Estimates, from a fitted model

Columns: ML-estimated static dielectric constant; ML-estimated linear thermal expansion coefficient [10⁻⁶/K]
La<sub>2</sub>CuSnO<sub>6</sub> [P2<sub>1</sub>/c, #14]: 20 10
CeZrRuO<sub>6</sub>: 29 7.2
ScFeF6: 7.7 19
Pb2CdSi2O7 [P-421m]: 18 9
SmTiNbO<sub>6</sub>: 34 7.5
fergusonite PrNbO<sub>4</sub>: 19 9
PrFeSn<sub>2</sub>O<sub>7</sub>: 19 7.2
Nd2Ge2Se7 [Fd-3m]: 15 12
ZrCdO<sub>3</sub> [R-3, #148]: 17 7.5
CaVNO<sub>2</sub>: 16 11
AgB3I10: 5.4 28
Zr<sub>3</sub>Ti<sub>2</sub>(SrO<sub>3</sub>)<sub>5</sub>: 77 9
BaGeF4: 17 22
Sr<sub>2</sub>CoSi<sub>1.92</sub>Ge<sub>0.08</sub>O<sub>7</sub>: 9 10
Ca<sub>2</sub>La<sub>2</sub>Fe<sub>5</sub>BO<sub>14</sub>: 22 10
Mg<sub>2</sub>PBrO<sub>7</sub> [Pc, #7]: 6.4 18
ZrGdSbO<sub>6</sub>: 17 5.3
Sr<sub>5</sub>Ta<sub>3</sub>SbO<sub>15</sub>: 26 10
CaSmGaO<sub>4</sub> [I4/mmm, #139]: 18 10
SrGeSnO<sub>5</sub>: 14 9
NaAlB<sub>2</sub>O<sub>5</sub>: 5.5 13
GdSBr: 12 16
Cs<sub>3</sub>VW<sub>3</sub>O<sub>13</sub>: 15 16
MgZrSb<sub>2</sub>O<sub>8</sub>: 15 4.7